compound  symmetry  system  theory  remark  result
cubic Cu3NbS4(110) with a cubic K2O(111) overlayer  -  -  ML-r2SCAN+rVV10 with HSE06 band edges  -  valence band offset E_v(K2O) − E_v(Cu3NbS4) 0.91 eV
Ho2SnI2  P-3m1, #164  -  ML-r2SCAN+rVV10  -  bulk elastic modulus 25.0 GPa
glassy Nb0.92Ge0.08O2.46  -  -  ML-r2SCAN+rVV10  a learned potential made the glass  dens. 4.08 g cm⁻³
ordered Mg0.5Zn0.5Te  Cm, #8  Te vacancy defect  ML-r2SCAN+rVV10 with HSE06 band edges  further charges may be stable  (-1/0) defect level above the top of the valence band 2.01 eV
Ba0.5Ca0.5TiO3/BiScO3 on SrSnO3(001)  -  -  an ML model of a dielectric-dependent hybrid with spin–orbit coupling  this method failed a lab check  conduction band offset E_c(BiScO3) − E_c(Ba0.5Ca0.5TiO3) 0.84 eV
LiSe2  Cc, #9  -  ML-r²SCAN  -  conduction-band effective mass 0.57 m_0
1L ZrS3 on an Ir(100) electrode  -  -  ML-r2SCAN+rVV10  -  unrelaxed work of adhesion 3.20 J/m^2
monoclinic Y2Si2O7(110) with a tetragonal Ca4As2O(001) overlayer  -  -  ML-r2SCAN+rVV10 with HSE06 band edges  -  valence band offset E_v(Ca4As2O) − E_v(Y2Si2O7) 4.10 eV